Approximate values: calculated results with some random noise added.

In the case of Cd on Al's site in wurtzite AlN (P63mc), the E$_{CBM}$ - E(+1/0) from approximate HSE is 5.34 eV.
What does approximate r2SCAN (VASP, relaxed) give for the electron Schottky barrier shift Δφ$_{Bn}$ of P for Ge in plane 1 (site 5, with 4 Ti and 2 Ge as neighbours) at a contact of amorphous Ti0.50(Si,Ge)0.50 on Si0.5Ge0.5, wide sample 9? -0.06 eV.
If approximate r²SCAN is used for Co migration by the interstitial mechanism in SnO2 (P42/mnm, rutile, charge +3) (remark: At the highest saddle the closed shell isn't the lowest electronic state; If the spin changes on the way, to 2 unpaired electrons, the barrier in r2SCAN could be as low as 1.11 eV; If the spin changes on the way, to 2 unpaired electrons, the barrier in HSE06 could be as low as 0.92 eV; If the spin changes on the way, to 4 unpaired electrons, the barrier in r2SCAN in the smaller cell could be as low as 1.18 eV), the resulting three-dimensional diffusion barrier (upper limit) is 2.99 eV.
In approximate r2SCAN (VASP, unrelaxed, k points: 4, spin orbit: False), the electron Schottky barrier shift Δφ$_{Bn}$ associated with Sb_Ge at the a-Ni$_{0.50}$(Si,Ge)0.50/Si$_{0.5}$Ge$_{0.5}$ interface (layer 3, site 4, neighbors: 4 Si, sample 2) is about -0.56 eV.
The approximate HSE data give the migration barrier for 3D percolation for hydrogen diffusing interstitially in bixbyite Sc$_2$O$_3$ (singly negative) as 2.0 eV.
The approximate r²SCAN functional places the metastable E(+3/+2) - E$_{VBM}$ for nitrogen replacing oxygen in monoclinic InGaZnO$_4$ (#10, chemically ordered alloy) at about -0.3 eV.
